Surrogate-model predictions

ML-r2SCAN+rVV10 predicts that P6/mmm YbSi2(11-21) on P63mc BeO(10-10) (remark: this method failed a lab check: work of separation) has a work of separation of 0.9 J/m^2.
ML-r2SCAN+rVV10 gives CoAl(111) (Pm-3m) on Th3N4(01-15) (R-3m) (remark: this method failed a lab check: work of separation) a work of separation of 2.83 J/m^2.
ML-r2SCAN+rVV10 gives YH2(111) (Fm-3m) on AgGaS2(110) (I-42d) (remark: this method failed a lab check: work of separation) a work of separation of 1.41 J/m^2.
ML-r2SCAN+rVV10 gives LaCuO3(01-12) (R-3c) on Sb2S3(100) (Pnma) (remark: this method failed a lab check: work of separation) a work of separation of 0.76 J/m^2.
ML-r2SCAN+rVV10 gives the K(110)/cubic perovskite-structured SrMoO3(110) interface (remark: this method has passed no lab check, and failed one on pairs that react) a work of separation of 0.64 J/m^2.
ML-r2SCAN+rVV10 predicts that MoN(10-10) (P6_3mc) on Na(100) (Im-3m) has a work of separation of 1.1 J/m^2.
ML-r2SCAN+rVV10 predicts that Fm-3m YSe(100) on Pna21 BiInO3(100) (remark: this method failed a lab check: work of separation) has a work of separation of 1.77 J/m^2.
ML-r2SCAN+rVV10 predicts that V(100) (Im-3m) on BaI2(100) (Pnma) (remark: this method failed a lab check: work of separation) has a work of separation of 0.62 J/m^2.
ML-r2SCAN+rVV10 predicts that NbAs(103) (I4_1md) on CoGe(001) (C2/m) has a work of separation of 2.74 J/m^2.
ML-r2SCAN+rVV10 predicts that LaSe(100) (Fm-3m) on CoGa3(100) (P4_2/mnm) has a work of separation of 1.76 J/m^2.
ML-r2SCAN+rVV10 gives LaBi(100) (Fm-3m) on BaSiF6(11-20) (R-3m) (remark: this method failed a lab check: work of separation) a work of separation of 0.42 J/m^2.
ML-r2SCAN+rVV10 predicts that the AgMg(110)/Zr-terminated aluminium diboride-structured ZrB2(0001) interface (remark: this method has passed no lab check, and failed one on pairs that react) has a work of separation of 2.75 J/m^2.